A fitted model's guesses for real and hypothetical materials (not calculations):

Calculations on ZnNb₂B₂ (Cmmm) with ML-r²SCAN yield a resistivity–mean free path product along the worst axis of 23.8 ×10⁻¹⁶ Ω m².
With ML-r²SCAN, we obtain for ZnMg₂BaSi (I4mm) a resistivity–mean free path product along the worst axis of 27.2 ×10⁻¹⁶ Ω m².
Calculations on BaCrIn2SbAs (P1) with ML-r²SCAN+rVV10 yield a resistivity–mean free path product along the worst axis of 127 ×10⁻¹⁶ Ω m².
Calculations on Al₃Mo₄Sc₂As₃ (C2/c) with ML-r²SCAN yield a resistivity–mean free path product along the worst axis of 53 ×10⁻¹⁶ Ω m².
Calculations on Au₄BaGe₃ (P4/mmm) with ML-r²SCAN yield a resistivity–mean free path product along the worst axis of 22.5 ×10⁻¹⁶ Ω m².
With ML-r²SCAN, we obtain for AuIr₂La₄ (Pnma) a resistivity–mean free path product along the worst axis of 41.4 ×10⁻¹⁶ Ω m².
Calculations on Yb₂PtBa₂ (C2/m) with ML-r²SCAN yield a resistivity–mean free path product along the worst axis of 62 ×10⁻¹⁶ Ω m².
With ML-r²SCAN, we obtain for EuIr3B2 (P6/mmm) a resistivity–mean free path product along the worst axis of 23.3 ×10⁻¹⁶ Ω m².
With ML-r²SCAN, we obtain for Sc₈SiSe₃S₃ (R-3m) a resistivity–mean free path product along the worst axis of 36.7 ×10⁻¹⁶ Ω m².
With ML-r²SCAN, we obtain for CoCu₂Pt₉ (P4/mmm) a resistivity–mean free path product along the worst axis of 10.1 ×10⁻¹⁶ Ω m².
Calculations on Sn₂SbSe₃ (Immm) with ML-r²SCAN+rVV10 yield a resistivity–mean free path product along the worst axis of 32.9 ×10⁻¹⁶ Ω m².
Calculations on NbZr₃Sc₂N₆ (C2/m) with ML-r²SCAN yield a resistivity–mean free path product along the worst axis of 16.6 ×10⁻¹⁶ Ω m².
With ML-r²SCAN, we obtain for Au₂Pt₇Sr₃ (R-3m) a resistivity–mean free path product along the worst axis of 27.4 ×10⁻¹⁶ Ω m².
Calculations on AuHf₅Ti₆ (Immm) with ML-r²SCAN yield a resistivity–mean free path product along the worst axis of 23.5 ×10⁻¹⁶ Ω m².
With ML-r²SCAN, we obtain for Au₄In₈Ca (I4/mmm) a resistivity–mean free path product along the worst axis of 18.0 ×10⁻¹⁶ Ω m².
With ML-r²SCAN, we obtain for Pt₂CoLa₆ (P2₁/c) a resistivity–mean free path product along the worst axis of 33.4 ×10⁻¹⁶ Ω m².
With ML-r²SCAN, we obtain for Ga₂Ba₃Pd₆ (C2/m) a resistivity–mean free path product along the worst axis of 38.1 ×10⁻¹⁶ Ω m².
Calculations on Hf2NiPd3 (Cm) with ML-r²SCAN yield a resistivity–mean free path product along the worst axis of 21.6 ×10⁻¹⁶ Ω m².
With ML-r²SCAN+rVV10, we obtain for WTa₂S₆ (I4/mmm) a resistivity–mean free path product along the worst axis of 179 ×10⁻¹⁶ Ω m².
Calculations on ZnZr₃Te (Cmcm) with ML-r²SCAN yield a resistivity–mean free path product along the worst axis of 35.0 ×10⁻¹⁶ Ω m².
Calculations on Ba₃Pt₂Sr₂ (C2/m) with ML-r²SCAN yield a resistivity–mean free path product along the worst axis of 53 ×10⁻¹⁶ Ω m².
Calculations on PtCo₂BaP (P4/nmm) with ML-r²SCAN yield a resistivity–mean free path product along the worst axis of 96 ×10⁻¹⁶ Ω m².
With ML-r²SCAN, we obtain for GaInAg₄ (Cmcm) a resistivity–mean free path product along the worst axis of 16.6 ×10⁻¹⁶ Ω m².
With ML-r²SCAN, we obtain for Rh₂Ca₃Si₃ (Cmcm) a resistivity–mean free path product along the worst axis of 44.6 ×10⁻¹⁶ Ω m².
With ML-r²SCAN, we obtain for YZrRh2P2 (P63/mmc) a resistivity–mean free path product along the worst axis of 27.9 ×10⁻¹⁶ Ω m².
With ML-r²SCAN, we obtain for AlGa₂Au₄Ba (R-3m) a resistivity–mean free path product along the worst axis of 63 ×10⁻¹⁶ Ω m².
With ML-r²SCAN+rVV10, we obtain for LiSe (P-6m2) a resistivity–mean free path product along the worst axis of 227 ×10⁻¹⁶ Ω m².
With ML-r²SCAN, we obtain for Rh₅PdV₂ (Pbam) a resistivity–mean free path product along the worst axis of 12.7 ×10⁻¹⁶ Ω m².
Calculations on Ga₄CuAg₂Sr (R-3m) with ML-r²SCAN yield a resistivity–mean free path product along the worst axis of 60 ×10⁻¹⁶ Ω m².
Calculations on Pt₃Fe₁₆Ga₂Ti₃Hf₁₂ (I-42d) with ML-r²SCAN yield a resistivity–mean free path product along the worst axis of 56 ×10⁻¹⁶ Ω m².
Calculations on PtSc₄Te₂S (P2/m) with ML-r²SCAN+rVV10 yield a resistivity–mean free path product along the worst axis of 36.8 ×10⁻¹⁶ Ω m².
Calculations on La₃SbAl (P-62m) with ML-r²SCAN yield a resistivity–mean free path product along the worst axis of 70 ×10⁻¹⁶ Ω m².